Estimated by a model fitted to DFT

When the Pd₄Se (001)/Ca₃VN₃ (100) interface is calculated with ML-predicted r2SCAN+rVV10 (remark: this method failed a lab check: work of separation), the ideal work of separation (W_sep) is 2.02 J/m^2. When Fm-3m NbN(100) on I41/amd YSi2(103) is calculated with ML-predicted r2SCAN+rVV10, the ideal work of separation (W_sep) is 1.29 J/m^2. We ran ML-predicted r2SCAN+rVV10 on the MgPd (100)/AlInP₂ (112) [zincblende (110)] interface (remark: this method failed a lab check: work of separation) and found that its ideal work of separation (W_sep) is 2.3 J/m^2. When Fm-3m Au(111) on Cmcm Sr2Ta2O7(010) is calculated with ML-predicted r2SCAN+rVV10 (remark: this method failed a lab check: work of separation), the ideal work of separation (W_sep) is 0.59 J/m^2. We ran ML-predicted r2SCAN+rVV10 on the Fe₃Al₂Si₄ (001)/TiSb₂ (110) interface and found that its ideal work of separation (W_sep) is 2.42 J/m^2. When P63/mmc Co(10-11) on R-3m Ca2AsI(10-14) is calculated with ML-predicted r2SCAN+rVV10 (remark: this method failed a lab check: work of separation), the ideal work of separation (W_sep) is 1.5 J/m^2. When Be (0001) deposited on delafossite-structured PtCoO₂ (11−20) is calculated with ML-predicted r2SCAN+rVV10 (remark: this method has passed no lab check, and failed one on pairs that react), the separation work is 3.11 J/m^2. When the PbTe (100)/Ag₂SiS₃ (001) interface is calculated with ML-predicted r2SCAN+rVV10, the ideal work of separation (W_sep) is 0.59 J/m^2. When the TiH₂ (101)/Ir₃Si (001) interface is calculated with ML-predicted r2SCAN+rVV10, the ideal work of separation (W_sep) is 4.04 J/m^2. When the fcc Co (100)/La₃TaO₇ (001) interface is calculated with ML-predicted r2SCAN+rVV10 (remark: this method failed a lab check: work of separation), the ideal work of separation (W_sep) is 1.29 J/m^2. We ran ML-predicted r2SCAN+rVV10 on Fm-3m ZrN(100) on F-43m TiCoSb(110) (remark: this method failed a lab check: work of separation) and found that its ideal work of separation (W_sep) is 1.94 J/m^2. We ran ML-predicted r2SCAN+rVV10 on the Ti₂N (110)/B₁₃C₂ (01-12) interface and found that its ideal work of separation (W_sep) is 4.83 J/m^2. When the Ta₂Se (001)/Y₂C (10-14) interface is calculated with ML-predicted r2SCAN+rVV10, the ideal work of separation (W_sep) is 1.26 J/m^2. We ran ML-predicted r2SCAN+rVV10 on the Os (10-11)/W₅Si₃ (110) interface and found that its ideal work of separation (W_sep) is 6.01 J/m^2. When P63/mmc Hf2S(0001) on R-3m RbSmO2(10-11) is calculated with ML-predicted r2SCAN+rVV10 (remark: this method failed a lab check: work of separation), the ideal work of separation (W_sep) is 0.95 J/m^2. We ran ML-predicted r2SCAN+rVV10 on the Y₂C₃ (110)/Nb₃B₂ (111) interface and found that its ideal work of separation (W_sep) is 3.27 J/m^2. When R-3m Y2C(0001) on R-3c AlF3(0001) is calculated with ML-predicted r2SCAN+rVV10 (remark: this method failed a lab check: work of separation), the ideal work of separation (W_sep) is 1.77 J/m^2. When P21/m ZrS3(001) on Pnma Ca2SiO4(010) is calculated with ML-predicted r2SCAN+rVV10, the ideal work of separation (W_sep) is 0.36 J/m^2. When Rh (001) deposited on X2 oxyorthosilicate-structured Y₂SiO₅ (001) is calculated with ML-predicted r2SCAN+rVV10 (remark: this method failed a lab check: a work of adhesion's change between two substrates), the separation work is 1.3 J/m^2. When P-6m2 NbN(10-12) on Pbam PbZrO3(001) is calculated with ML-predicted r2SCAN+rVV10 (remark: this method failed a lab check: work of separation), the ideal work of separation (W_sep) is 2.95 J/m^2. When the Re (10-11)/NiWO₄ (120) interface is calculated with ML-predicted r2SCAN+rVV10 (remark: this method failed a lab check: work of separation), the ideal work of separation (W_sep) is 2.28 J/m^2. We ran ML-predicted r2SCAN+rVV10 on the FePt (001)/Cu₂CdGeTe₄ (103) interface (remark: this method failed a lab check: work of separation) and found that its ideal work of separation (W_sep) is 2.52 J/m^2. We ran ML-predicted r2SCAN+rVV10 on Sc (0001) deposited on Zr-terminated aluminium diboride-structured ZrB₂ (0001) (remark: this method has passed no lab check, and failed one on pairs that react) and found that its separation work is 3.41 J/m^2. We ran ML-predicted r2SCAN+rVV10 on R-3m MoB2(01-12) on Cmcm CaAg(010) and found that its ideal work of separation (W_sep) is 2.19 J/m^2. We ran ML-predicted r2SCAN+rVV10 on the Ge₂ON₂ (100)/Sr₂Ta₂O₇ (010) interface and found that its ideal work of separation (W_sep) is 0.86 J/m^2. When the V (110)/KTbS₂ (10-11) interface is calculated with ML-predicted r2SCAN+rVV10 (remark: this method failed a lab check: work of separation), the ideal work of separation (W_sep) is 1.7 J/m^2. We ran ML-predicted r2SCAN+rVV10 on the LaZn₅ (10-10)/LaAsTe (001) interface (remark: this method failed a lab check: work of separation) and found that its ideal work of separation (W_sep) is 1.5 J/m^2. We ran ML-predicted r2SCAN+rVV10 on the Cu₃Al (100)/ZrRu (110) interface and found that its ideal work of separation (W_sep) is 3.8 J/m^2. We ran ML-predicted r2SCAN+rVV10 on the VTc (110)/Ba₂ZrO₄ (110) interface (remark: this method failed a lab check: work of separation) and found that its ideal work of separation (W_sep) is 1.63 J/m^2. We ran ML-predicted r2SCAN+rVV10 on P3121 GaPO4(10-10) on Pna21 BeSiN2(100) and found that its ideal work of separation (W_sep) is 1.71 J/m^2. When the Ti₂GaC (0001)/TmTl (111) interface is calculated with ML-predicted r2SCAN+rVV10, the ideal work of separation (W_sep) is 3.01 J/m^2. We ran ML-predicted r2SCAN+rVV10 on the CoSi₂ (111)/CaMg₂As₂ (10-11) interface (remark: this method failed a lab check: work of separation) and found that its ideal work of separation (W_sep) is 1.03 J/m^2.